Properties predicted by machine learning for real and hypothetical materials (not first-principles results):

Calculations on YbNiC2 (C2/c) with ML-r2SCAN yield a bulk modulus of 134 GPa.